| formula | symmetry | case | functional | defect formation energy [eV] |
|---|---|---|---|---|
| tetragonal Sc3Ta2Al | P4/mmm, no. 123 | neutral Ta monovacancy, Ta-rich | ML-r²SCAN | 1.73 |
| tetragonal Ti2BN | P4/mmm, no. 123 | neutral Ti monovacancy, Ti-rich | ML-r²SCAN | 4.66 |
| tetragonal HfRuPdGa | I-4m2, no. 119 | neutral Ru monovacancy, Ru-rich | ML-r²SCAN | 1.17 |
| rhombohedral K2Zr3OF12 | R-3m, no. 166 | neutral Zr monovacancy, Zr-rich | ML-r²SCAN | 16.49 |
| tetragonal ZrSiSb | P4/nmm, no. 129 | neutral Zr monovacancy, Zr-rich | ML-PBEsol | 4.58 |
| triclinic AgLa3Te2Se3 | P1, no. 1 | neutral Ag monovacancy, Ag-rich | ML-r2SCAN+rVV10 | 0.64 |
| triclinic V12Sb6Mo2O51 | P1, no. 1 | neutral vanadium monovacancy, V-rich | ML-r²SCAN | 11.42 |
| monoclinic Na3TaO4 | P2/c, no. 13 | neutral Na monovacancy, Na-rich | ML-r²SCAN | 4.58 |
| hexagonal BaGa3Bi3 | P63/m, no. 176 | neutral Bi monovacancy, Bi-rich | ML-r²SCAN | 1.26 |
| Cu12TiNb3O16 | R3m | neutral O vacancy, O-rich | ML-r²SCAN | 3.55 |
| cubic Zr3N4 | Fd-3m, no. 227 | neutral N monovacancy, N-rich | ML-r²SCAN | 2.81 |
| hexagonal ZrGe2 | P6222, no. 180 | neutral Ge monovacancy, Ge-rich | ML-r²SCAN | 1.58 |
| TiFe2SnCl2O6 | P21/c | neutral O vacancy, O-rich | ML-HSE06 | 3.57 |
| Ga8As7N | F-43m | neutral Ga vacancy, Ga-rich | ML-r2SCAN+rVV10 | 2.73 |
| hexagonal Cr5Al2C3 | P63/mmc, no. 194 | neutral Al monovacancy, Al-rich | ML-r²SCAN | 2.38 |
| cubic SrAl2ZnIn6Cu5 | F-43m, no. 216 | neutral Al monovacancy, Al-rich | ML-PBEsol | 0.95 |
| monoclinic Pr3SmPd2Te2O14 | C2/m, no. 12 | neutral O monovacancy, O-rich | ML-r²SCAN | 2.63 |
| cubic Ra2CdPoO6 | Fm-3m, no. 225 | neutral O monovacancy, O-rich | ML-r²SCAN | 1.32 |
| monoclinic Y(SeH)2Cl | P21/m, no. 11 | neutral Y monovacancy, Y-rich | ML-r2SCAN+rVV10 | 7.90 |
| triclinic ThTi2N4 | P1, no. 1 | neutral N monovacancy, N-rich | ML-r²SCAN | 2.28 |
| orthorhombic Ca2LiN | Cmcm, no. 63 | neutral Ca monovacancy, Ca-rich | ML-r²SCAN | 2.01 |
| orthorhombic ordered Sr3Ge0.5Sn0.5C | Pmn21, no. 31 | neutral C monovacancy, C-rich | ML-r²SCAN | 1.37 |
| monoclinic Sn3MoO6 | C2/c, no. 15 | neutral Sn monovacancy, Sn-rich | ML-r2SCAN+rVV10 | 2.77 |
| tetragonal LuTaO3 | I4/mcm, no. 140 | neutral O monovacancy, O-rich | ML-r²SCAN | 6.03 |